{"formula": "ZrCo6Si6", "sg": "P6/mmm", "xc": "ML-DFT (r2SCAN)", "shear modulus [GPa]": 141}
{"formula": "tetragonal AgAlSe2(103) with a rock-salt NiO(100) overlayer", "xc": "ML-r2SCAN+rVV10 with HSE06 band edges", "hole barrier from NiO into AgAlSe2 [eV]": -0.44}